# ML estimates for materials that may not exist

ML-HSE06 + spin-orbit coupling run on ZnCdSe (18.75% Zn)/Cd0.625Mg0.375S0.6875Se0.25Te0.0625 interface (substrate: Zn0.125Cd0.875Se(001)) (remark: this method failed a lab check) finished: electron barrier from the first layer into the second = 0.4 eV
ML-HSE06 + spin-orbit coupling run on CdSe/Zn0.375Mg0.625Te on InAs(110) (remark: this method failed a lab check) finished: electron barrier from the first layer into the second = 1.6 eV
ML-HSE06 + spin-orbit coupling run on AlGaSb (87.5% Al)/In0.3125Al0.25Ga0.4375As0.4375Sb0.5625 interface (substrate: AlP(001)) (remark: this method failed a lab check) finished: electron barrier from the first layer into the second = 0.2 eV
ML-HSE06 + spin-orbit coupling run on GaAs0.0625Sb0.9375/GaAs on AlAs0.8125P0.1875(001) (remark: this method failed a lab check) finished: electron barrier from the first layer into the second = -0.1 eV
ML-HSE06 + spin-orbit coupling run on CdMgTe (68.75% Cd)/CdMgTe (12.5% Cd) interface (substrate: CdTe(001)) (remark: this method failed a lab check) finished: electron barrier from the first layer into the second = 0.6 eV
ML-HSE06 + spin-orbit coupling run on InAs0.1875P0.6875Sb0.125/Zn0.125Mg0.875S0.0625Se0.9375 interface (substrate: InP(001)) (remark: this method failed a lab check) finished: electron barrier from the first layer into the second = 0.9 eV
ML-HSE06 + spin-orbit coupling run on AlGaP (6.25% Al)/GaAs interface (substrate: GaAs(110)) (remark: this method failed a lab check) finished: electron barrier from the first layer into the second = -0.1 eV
ML-HSE06 + spin-orbit coupling run on In0.125Al0.5Ga0.375N/In0.3125Al0.4375Ga0.25N interface (substrate: GaN(0001)) (remark: this method failed a lab check) finished: electron barrier from the first layer into the second = -0.6 eV
ML-HSE06 + spin-orbit coupling run on AlAs/InAlAs (37.5% In) interface (substrate: GaAs(001)) (remark: this method failed a lab check) finished: electron barrier from the first layer into the second = 0.1 eV
ML-HSE06 + spin-orbit coupling run on In0.5Ga0.5As0.5625P0.4375/GaAs on GaAs(001) (remark: this method failed a lab check) finished: electron barrier from the first layer into the second = 0.1 eV
ML-HSE06 + spin-orbit coupling run on CdSSe (18.75% Se)/InAlSb (6.25% In) interface (substrate: Hg0.6875Zn0.3125Se(001)) (remark: this method failed a lab check) finished: electron barrier from the first layer into the second = 1.1 eV
ML-HSE06 + spin-orbit coupling run on ZnMgTe (93.75% Zn)/In0.125Ga0.875As0.25P0.75 interface (substrate: Zn0.125Cd0.875Se(001)) (remark: this method failed a lab check) finished: electron barrier from the first layer into the second = -1.0 eV
ML-HSE06 + spin-orbit coupling run on In0.75Ga0.25As0.8125Sb0.1875/MgSe interface (substrate: GaAs0.6875Sb0.3125(001)) (remark: this method failed a lab check) finished: electron barrier from the first layer into the second = 1.0 eV
ML-HSE06 + spin-orbit coupling run on Al0.0625Ga0.9375As0.4375Sb0.5625/In0.8125Ga0.1875As0.75P0.25 interface (substrate: CdSe(110)) (remark: this method failed a lab check) finished: electron barrier from the first layer into the second = -0.4 eV
ML-HSE06 + spin-orbit coupling run on Al0.375Ga0.625As0.75P0.25/InGaP (25% In) interface (substrate: GaAs(001)) (remark: this method failed a lab check) finished: electron barrier from the first layer into the second = -0.1 eV
ML-HSE06 + spin-orbit coupling run on InGaSb (31.25% In)/In0.1875Al0.6875Ga0.125As0.375Sb0.625 interface (substrate: InAs(001)) (remark: this method failed a lab check) finished: electron barrier from the first layer into the second = 0.4 eV
ML-HSE06 + spin-orbit coupling run on AlGaAs (62.5% Al)/Hg0.0625Mg0.9375S0.6875Te0.3125 interface (substrate: InP(001)) (remark: this method failed a lab check) finished: electron barrier from the first layer into the second = 0.0 eV
ML-HSE06 + spin-orbit coupling run on In0.3125Ga0.6875As/Zn0.375Cd0.1875Mg0.4375S0.375Se0.625 on InP(001) (remark: this method failed a lab check) finished: electron barrier from the first layer into the second = 0.6 eV
ML-HSE06 + spin-orbit coupling run on Zn0.25Mg0.75S0.4375Te0.5625/AlGaSb (75% Al) interface (substrate: GaSb(001)) (remark: this method failed a lab check) finished: electron barrier from the first layer into the second = 0.2 eV
ML-HSE06 + spin-orbit coupling run on Al0.1875Ga0.8125As0.3125Sb0.6875/In0.875Ga0.125P on InAs(001) (remark: this method failed a lab check) finished: electron barrier from the first layer into the second = -0.3 eV
ML-HSE06 + spin-orbit coupling run on In0.125Ga0.875As0.375Sb0.625/InPSb (50% Sb) interface (substrate: InSb(001)) (remark: this method failed a lab check) finished: electron barrier from the first layer into the second = 0.2 eV
ML-HSE06 + spin-orbit coupling run on Hg0.0625Mg0.9375S0.875Se0.125/GaAsP (12.5% P) interface (substrate: Ge(001)) (remark: this method failed a lab check) finished: electron barrier from the first layer into the second = -0.1 eV
ML-HSE06 + spin-orbit coupling run on Al0.75Ga0.25As0.5625Sb0.4375/GaSb on InP(001) (remark: this method failed a lab check) finished: electron barrier from the first layer into the second = 0.0 eV
ML-HSE06 + spin-orbit coupling run on AlGaSb (81.25% Al)/GaSb interface (substrate: GaAs(110)) (remark: this method failed a lab check) finished: electron barrier from the first layer into the second = 0.3 eV
ML-HSE06 + spin-orbit coupling run on AlAsP (62.5% P)/InAlP (25% In) interface (substrate: GaAs0.5P0.5(001)) (remark: this method failed a lab check) finished: electron barrier from the first layer into the second = 0.1 eV
ML-HSE06 + spin-orbit coupling run on InAs/In0.5Al0.4375Ga0.0625As on GaSb(001) (remark: this method failed a lab check) finished: electron barrier from the first layer into the second = 0.5 eV
ML-HSE06 + spin-orbit coupling run on In0.25Ga0.75As0.6875Sb0.3125/In0.5625Al0.4375As0.1875Sb0.8125 interface (substrate: InP(001)) (remark: this method failed a lab check) finished: electron barrier from the first layer into the second = 0.5 eV
ML-HSE06 + spin-orbit coupling run on GaAsSb (31.25% Sb)/HgZnS (56.25% Hg) interface (substrate: ZnSe(001)) (remark: this method failed a lab check) finished: electron barrier from the first layer into the second = -0.8 eV
ML-HSE06 + spin-orbit coupling run on In0.125Ga0.875As/In0.75Ga0.25P0.625Sb0.375 on GaAs(110) (remark: this method failed a lab check) finished: electron barrier from the first layer into the second = -0.1 eV
ML-HSE06 + spin-orbit coupling run on Hg0.6875Mg0.3125Se0.625Te0.375/CdSe0.6875Te0.3125 on CdSe(001) (remark: this method failed a lab check) finished: electron barrier from the first layer into the second = 0.4 eV
ML-HSE06 + spin-orbit coupling run on Zn0.5625Cd0.4375Se/InAs0.25P0.5Sb0.25 on In0.75Al0.25As(001) (remark: this method failed a lab check) finished: electron barrier from the first layer into the second = -0.2 eV
ML-HSE06 + spin-orbit coupling run on In0.125Ga0.875As/ZnS0.0625Se0.9375 on In0.125Ga0.875As(001) (remark: this method failed a lab check) finished: electron barrier from the first layer into the second = 0.3 eV